A fitted model's guesses for known or invented materials.

1. Zn2GaNbN4 (zinc gallium niobium nitride) in Pmn21: ML-r²SCAN hydrostatic piezoelectric strain coefficient (magnitude) 0.5 pC/N
2. LaAlTeO6 in P312: ML-r2SCAN+U hydrostatic piezoelectric strain coefficient (magnitude) 0.1 pC/N
3. Mg4Sn6O12Se in I-43m: ML-r²SCAN hydrostatic piezoelectric strain coefficient (magnitude) 0.0 pC/N
4. Ba10Sb2As3NO5 in I4mm: ML-r²SCAN hydrostatic piezoelectric strain coefficient (magnitude) 2.8 pC/N
5. ZnBeSi2As4 in I-4: ML-r²SCAN hydrostatic piezoelectric strain coefficient (magnitude) 0.0 pC/N
6. CaGa2ZrO6 (calcium gallium zirconium oxide) in R3: ML-r²SCAN hydrostatic piezoelectric strain coefficient (magnitude) 3.3 pC/N
7. ZrFeIrAl in F-43m: ML-r²SCAN hydrostatic piezoelectric strain coefficient (magnitude) 0.0 pC/N
8. CuScS2 (copper scandium sulfide) in P-4m2: ML-r²SCAN hydrostatic piezoelectric strain coefficient (magnitude) 0.2 pC/N
9. SnSiMoO6 in P42nm: ML-r2SCAN and HSE06 hydrostatic piezoelectric strain coefficient (magnitude) 0.4 pC/N
10. La2NaCuO2Te2 in P-4m2: ML-r²SCAN hydrostatic piezoelectric strain coefficient (magnitude) 0.5 pC/N
11. Pr3Mg4B6RuO20 in I-43m: ML-r²SCAN hydrostatic piezoelectric strain coefficient (magnitude) 0.1 pC/N
12. SrIn2ZrO6 (strontium indium zirconium oxide) in R3: ML-r²SCAN hydrostatic piezoelectric strain coefficient (magnitude) 3.3 pC/N